Crystal & Space group & Theory & Poisson ratio \\
\hline
La$_4$PbS$_3$ & I4/mmm & ML-r2SCAN+rVV10 & 0.264 \\